Estimated by a model fitted to DFT

According to estimated r2SCAN, Hf(i), q = +2 in ZrO2 (tetragonal) has an activation energy for migration of 2.02 eV.
At the ML-predicted HSE06 level, the -2 state of Zr_Ga bound to a nearest-neighbour Ga vacancy in GaN (P63mc) (wurtzite) shows a hopping barrier for long-range diffusion of 2.5 eV.
According to ML-predicted HSE06, substitutional Re on the Al sublattice diffusing with a Al vacancy in charge state +1 in α-Al2O3 has an energy barrier for diffusion (excluding formation) of 3.12 eV.
According to ML-estimated r2SCAN, the Ba interstitial carrying total charge +2 in TiO2 (P42/mnm) (rutile) has a hopping barrier for long-range diffusion of 1.7 eV.